Approximate values from a learned model for materials that may not exist (not simulated directly)

crystal & space group & functional & result \\
\hline
Ba4 Fe6 O13 & I-43m & ML-r2SCAN+U & effective hole mass 10.8 mₑ \\
S1 Se6 Tl4 & P63/mmc & ML-r2SCAN+rVV10 & effective hole mass 0.79 mₑ \\
Ag3 Nb1 O21 Pt6 V2 & Cmcm & ML-r2SCAN+rVV10 & effective hole mass 2.87 mₑ \\
gallium antimonate & P21/c & ML-r2SCAN+rVV10, averaged at 300 K & average hole effective mass 1.74 mₑ \\
Ca2Cd2P3 & C2/m & ML-r2SCAN meta-GGA & effective hole mass 0.44 mₑ \\
Ag4 Ge1 Hg2 S6 Se2 Si1 & Cm & ML-r2SCAN+rVV10 & effective hole mass 1.08 mₑ \\
Au2 F26 Si3 Tl6 Zn1 & P1 & ML-r2SCAN+rVV10 & effective hole mass 8.2 mₑ \\
Ca3 Cr3 O16 P4 & P-1 & ML-r2SCAN+U & effective hole mass 22.6 mₑ \\
C22H22MnN8O6S2 & P-1 & ML-r2SCAN+rVV10 & effective hole mass 22.9 mₑ \\
Ho7Sn8BiO28 & Fd-3m & ML-r2SCAN meta-GGA & effective hole mass 2.20 mₑ \\
Ag1 Br6 Cr1 Rb2 & P-1 & ML-r2SCAN+U+rVV10 & effective hole mass 1.04 mₑ \\
Al3 O10 P1 Tc2 & C2/c & ML-r2SCAN meta-GGA & effective hole mass 6.8 mₑ \\